Machine-learning estimates, not calculations

MoB(110) (α-MoB type) covered by Nb(110) by ML-predicted r2SCAN+rVV10 (remark: this method has passed no lab check, and failed one on pairs that react) => ideal work of separation (W_sep) 4.36 J/m2